Estimates, from a fitted model

Columns: ML-estimated thermal conductivity [W/mK]; ML-estimated melting point T_m [K]; ML-estimated bulk modulus [GPa]; ML-estimated ΔH_f [eV atom⁻¹]
Cu$_3$NbS$_{3.25}$Se$_{0.75}$ 2.9 1400 44.6 -0.69
KLa$_2$O$_6$Ta 2.0 2200 88 -3.34
monoclinic C$_{14}$Fe$_3$O$_{14}$S$_2$Te (C2/m) 3.5 740 21.6 -0.70
Ba$_{0.49}$Fe$_{0.001}$F$_{2.51}$ 1.1 500 25.7 -2.03
Cd$_8$GeSn$_3$ 23 580 50 -0.01
Hf$_{0.6}$Zr$_{0.4}$ 22 2100 101 -0.06
Cl$_3$Cs$_2$Tl 0.36 730 14.4 -1.84
Cd$_2$Hg$_5$In$_2$Te$_{10}$ 0.68 940 34.5 -0.30
K$_2$MoO$_{11}$Tc$_2$ 1.5 850 28.8 -1.78
LiO$_4$SmTi 2.0 1800 124 -3.33
Si2.5Mo0.5N3.71O0.22 17 2200 206 -1.21
Cl$_3$CoH$_3$I$_3$Tl 0.67 460 13.1 -0.65
AgNdTi2O6 1.5 1700 160 -2.99
Ca$_{2.87}$Al$_2$Fe$_{0.13}$Si$_3$H$_{0.28}$O$_{12}$ 5.7 1900 163 -3.36
Al$_2$BaSe$_6$Sn 0.58 1200 31.4 -1.16
Cs$_2$TeO$_{1.4}$Cl$_{4.6}$ 0.45 630 10.0 -1.49